Surrogate-model predictions

surrogate HSE06 hybrid DFT predicts that a defect pair of Sb at the C position and vanadium at the Si position in 4H-SiC (remark: shallow levels aren't counted) has an ε(+1/0) − E<sub>v</sub> of 1.59 eV.

estimated HSE06 predicts that Sc on Al's site next to Zn on Al's site in α-Al2O3 (remark: shallow levels aren't counted) has a transition level above valence band (+1/0) of 0.59 eV.

ML-estimated HSE06 gives a Ni_i interstitial beside B on the C site in diamond (remark: shallow levels aren't counted) a thermodynamic charge transition level (+1/0) from the valence band of 0.24 eV.

ML-predicted HSE06 gives the C_O substitutional defect paired with one Na atom in an interstitial position at nearest-neighbour distance in HfO2 (space group Pca21) (remark: shallow levels aren't counted) a position of the +7/+5 level above the VBM of 2.14 eV.